Machine-learning estimates, not calculations

Formula	Theory	Remark	W_sep [J/m²]
orthorhombic AuSn4(110)/hexagonal Co(10-11) interface	estimated r²SCAN+rVV10	-	2.77
fcc Co(111)/cubic AcH2(111) interface	estimated r²SCAN+rVV10	-	2.3
antifluorite Rh2P(100)/cubic SrHg(100) interface	estimated r²SCAN+rVV10	-	3.24
Hf(0001)–SrF2(110) interface	estimated r²SCAN+rVV10	this method failed a lab check: a work of adhesion's change between two substrates	0.89
face-centered cubic Ag(100)/rhombohedral CuFeO2(01-12) interface	estimated r²SCAN+rVV10	this method failed a lab check: work of separation	1.14
tetragonal MgH2(100)/hexagonal MoTe2(0001) interface	estimated r²SCAN+rVV10	-	0.22
anti-ThCr2Si2-type Gd2BiO2(101)/rhombohedral Sb2Te3(0001) interface	estimated r²SCAN+rVV10	this method failed a lab check: work of separation	0.58
orthorhombic BaAu2P4(001)/TiO2(112) [I41/amd] interface	estimated r²SCAN+rVV10	-	0.48
tetragonal CuAl2(101)/perovskite LaRhO3(001) interface	estimated r²SCAN+rVV10	this method failed a lab check: work of separation	3.25
cubic ScPtSb(110)/tetragonal MgF2(100) interface	estimated r²SCAN+rVV10	-	0.56
Ce(111)–RuB2(210) interface	estimated r²SCAN+rVV10	this method has passed no lab check, and failed one on pairs that react	3.69
cubic SrPd2(100)/hexagonal Al5C3N(0001) interface	estimated r²SCAN+rVV10	this method failed a lab check: work of separation	1.73
Fm-3m Cu(100) on Pm-3m PrHg(110)	estimated r²SCAN+rVV10	-	2.42
P4/mmm FePd(101) on Pm-3m NdCd(111)	estimated r²SCAN+rVV10	-	3
P63/mmc Tm(10-10) on R-3m B6O(01-12)	estimated r²SCAN+rVV10	this method failed a lab check: work of separation	4.11
cubic BaSe(100)/cubic InSb(110) interface	estimated r²SCAN+rVV10	-	0.29
WC-type ZrTe(10-10)/orthorhombic Y3Ge5(011) interface	estimated r²SCAN+rVV10	-	0.84
cubic LaB6(111)/paraelectric BaAl2O4(0001) interface	estimated r²SCAN+rVV10	this method failed a lab check: work of separation	1.2
I4/mcm TiSb2(101) on Fm-3m LaMg3(110)	estimated r²SCAN+rVV10	-	1.83
face-centered cubic Ag(111)/B2 HoRh(111) interface	estimated r²SCAN+rVV10	-	2.45
sillenite Bi12GeO20(100)/tetragonal Ca4Sb2O(001) interface	estimated r²SCAN+rVV10	-	1.08
trigonal AgScSe2(10-12)/tetragonal SnO2(101) interface	estimated r²SCAN+rVV10	-	1.46
monoclinic BiSe2(100)/orthorhombic In4Se3(010) interface	estimated r²SCAN+rVV10	-	0.44
R-3m KLaTe2(0001) on F-43m CdTe(111)A	estimated r²SCAN+rVV10	-	0.39
α-Mg3Sb2(0001)/γ-AgI(111)B interface	estimated r²SCAN+rVV10	-	0.65
B2 TiRe(100)/cubic antiperovskite Ca3PN(100) interface	estimated r²SCAN+rVV10	this method failed a lab check: work of separation	2.39
tetragonal CuBSe2(103)/hexagonal CdS(11-20) interface	estimated r²SCAN+rVV10	-	0.68
Pnnm CrB4(101) on Fd-3m CoAl2O4(100)	estimated r²SCAN+rVV10	this method failed a lab check: work of separation	2.4
FeB-type ZrGe(110)/orthorhombic CrB(111) interface	estimated r²SCAN+rVV10	-	2.71
Mo(110)–diamond-type C(111) interface	estimated r²SCAN+rVV10	this method failed its lab check	3.03
Fm-3m AcH2(111) on Fm-3m Au(111)	estimated r²SCAN+rVV10	-	2.34
hexagonal InGaO3(0001)/tetragonal AlInAs2(112) [zincblende (110)] interface	estimated r²SCAN+rVV10	-	1.57